According to ML-r2SCAN, Ru alloyed with Sn (T = 600 K) has a free energy of solute segregation to grain boundaries of -0.70 eV.

At the ML-r2SCAN level, a crystalline IrWC2 gate on a-HfSiO4 (remark: a learned potential made the glass; this method failed a lab check) shows an effective work function of 4.76 eV.

At the ML-HSE06 level, tetragonal K2MgI4 (I-42m) shows a predicted energy band gap of 4.67 eV.

At the ML-r2SCAN level, tetragonal Sr2CaPN (P4/mmm) shows an orientation-averaged linear expansion coefficient α(300 K) of 13.9 10⁻⁶/K.

According to ML-HSE06, triclinic SrCr(CO3)2 (P-1) has an ion-clamped dielectric constant of 2.79.

According to ML-HSE06, Pt_B in trigonal LaSiBO5 (P31) (remark: further charges may be stable) has a charge-state transition level (0/+1) referenced to the VBM of 2.75 eV.

According to ML-r2SCAN, one silicon and one germanium atom with their lattice sites swapped in tetragonal BaSi3Ge (P4/nmm) (charge: 0) has a total energy change on exchanging the positions of two nearby atoms of -0.02 eV.

At the ML-r2SCAN+rVV10 level, K3BiO3 (P213) (remark: without LO-TO splitting) shows a highest-frequency Γ mode without LO–TO splitting of 611 1/cm.